Surrogate-model predictions

ML-r²SCAN+rVV10 predicts that a P-62m Pd$_{2}$Si(0001)/Cmcm CaAg(001) stack has a work of separation W$_{sep}$ of 2.28 J m-2.